# Learned estimates of DFT results for real and hypothetical materials

According to ML-r2SCAN, the (01-12) surface of Ti3AlO (R-3m) has a work function of 3.69 eV. According to ML-r2SCAN, the Rh4AuIn3(113) surface (P4/mmm) has a work function of 4.63 eV.